These calculated values have been blurred a little, so none is exact

The (As(Te) + Ag(Cd)) complex in CdTe was studied in approximate HSE06 (remark: the host may rearrange around Ag_Cd–As_Te(0)), where its transition level above valence band (+2/0) equals 0.51 eV. A Feᵢ center in Si was studied in approximate HSE06, where its transition level above valence band (+1/0) equals 0.94 eV. Mg on B's site next to a vacancy of N in BN [F-43m] was studied in approximate HSE06, where its transition level above valence band (0/-1) equals 4.28 eV. Within approximate HSE06, the (v(O) + Ga(Mg)) complex in MgO is found to have a transition level above valence band (0/-1) of 6.21 eV.